Approximate values: calculated results with some random noise added.

The approximate HSE06 number for the E_bind for Fermi level in the middle of the gap (energy cost of separating the pair) of the Oᵢ–F_O center in bixbyite yttrium(III) oxide (remark: F_O–O_i(-1) has rearranged away from the named sites) is about 1.9 eV.
Q: What is the approximate HSE06 E_bind for C_N⁻¹ + Mg_B⁻¹ ⇌ (C_N-Mg_B)⁻² (energy cost of separating the pair) for C on N's site next to Mg on B's site in h-BN (P63/mmc) (remark: C_N–Mg_B(-2) has rearranged away from the named sites)? A: about 0.7 eV.
The approximate HSE06 functional places the E_bind for C_Si⁻² + Hᵢ⁻¹ ⇌ (C_Si-Hᵢ)⁻³ (energy cost of separating the pair) for C on Si's site next to interstitial H in β-Si3N4 (P63/m) at about 1.4 eV.
Approximate HSE06 | S on O's site next to Zr on Ga's site in beta-Ga2O3 (C2/m) | E_bind for S_O⁺² + Zr_Ga⁺¹ ⇌ (S_O-Zr_Ga)⁺³ (energy cost of separating the pair) | -1.1 eV
Based on approximate r2SCAN, the E_bind for Nb_Sn⁺¹ + Zn_Sn⁻² ⇌ (Nb_Sn-Zn_Sn)⁻¹ (energy cost of separating the pair) for the Zn_Sn–Nb_Sn center in rutile stannic oxide (P4₂/mnm) is estimated at 1.3 eV.
For the F_O–C_O center in HZO (HfZrO₄) (Pc, an ordered alloy), approximate r2SCAN gives the E_bind for C_O⁺² + F_O⁺¹ ⇌ (C_O-F_O)⁺³ (energy cost of separating the pair) as about -0.03 eV.
The approximate HSE06 data give the E_bind for Fermi level in the middle of the gap (energy cost of separating the pair) for the Hᵢ–v_Ga center in zinc blende gallium(III) arsenide (remark: v_Ga–H_i can rearrange into a lower defect; v_Ga can rearrange into a lower defect) as about 2.24 eV.
Evaluating the E_bind for Fermi level at the conduction band minimum (energy cost of separating the pair) for the O_P–Mg_In center in zinc blende indium(III) phosphide with approximate HSE06 gives 0.91 eV.
The entry for the Cuᵢ–Hf_Si center in quartz (silicon dioxide) (P3₂21) records the approximate r2SCAN E_bind for Hf_Si⁰ + Cuᵢ⁺¹ ⇌ (Hf_Si-Cuᵢ)⁺¹ (energy cost of separating the pair) as about 0.49 eV.
Our approximate HSE06 estimate of the E_bind for Sb_Si⁺¹ + Oᵢ⁰ ⇌ (Sb_Si-Oᵢ)⁺¹ (energy cost of separating the pair) for the Oᵢ–Sb_Si center in c-silicon is -0.1 eV.
The approximate r2SCAN value of the E_bind for v_Si⁻² + Hᵢ⁺¹ ⇌ (v_Si-Hᵢ)⁻¹ (energy cost of separating the pair) for a vacancy of Si next to interstitial H in β-Si3N4 (P63/m) (remark: the host may rearrange around v_Si–H_i(-1); v_Si can rearrange into a lower defect) is 3.2 eV.
Going by approximate HSE06, the E_bind for Fermi level at the valence band maximum (energy cost of separating the pair) for the Y_Sn–Y_Sn center in α-stannous oxide should be 0.18 eV.
